Mo4LaP2 in P4_2/mnm, tetragonal
functional: ML-r2SCAN meta-GGA
density: 8.17 g/cm³

Mg2PtSr2 in P-31m, trigonal
functional: ML-r2SCAN meta-GGA
rms Fermi velocity: 5.04 ×10⁵ m/s